crystal; space group; system; functional; ΔE_ads(CO) at the HSE06 level [eV]
LaAuRuO4; C2/m; (010) slab; an ML model of the study of adsorption in HSE06 (starting from r2SCAN's structures); -1.06